Properties predicted by machine learning for real and hypothetical materials (not calculations)

ML-r²SCAN+rVV10 run on CaPPdCl6F7 in P21/c (remark: without LO-TO splitting) finished: highest zone-center phonon frequency = 930 cm-1